Estimates for ideal, clean interfaces

crystal & method & remark & interfacial work of separation [J/m²] \\
\hline
Pd(001) deposited on TaN(110) (rock salt structure) & estimated r2SCAN+rVV10 & this method has passed no lab check, and failed one on pairs that react & 4.1 \\
cubic PbSe(100)/trigonal SrMg$_{2}$As$_{2}$(10$\bar{1}$1) & estimated r2SCAN+rVV10 & - & 0.8 \\
cubic MgO(100)/tetragonal HfSiO$_{4}$(110) & estimated r2SCAN+rVV10 & - & 0.9 \\
tetragonal TaP(001)/tetragonal TiGa$_{3}$(101) & estimated r2SCAN+rVV10 & - & 4 \\
P6/mmm TiB2(0001) on Fm-3m Ir(110) & estimated r2SCAN+rVV10 & - & 6.9 \\
P63/mmc TaS2(0001) on P4/mbm Hf3Ge2(110) & estimated r2SCAN+rVV10 & - & 2 \\
Pm-3m MgAu(100) on Fm-3m ZrO2(111) & estimated r2SCAN+rVV10 & this method failed a lab check: work of separation & 1.4 \\
cubic Ir(110)/rhombohedral CuGaO$_{2}$(01$\bar{1}$2) & estimated r2SCAN+rVV10 & this method failed a lab check: work of separation & 2 \\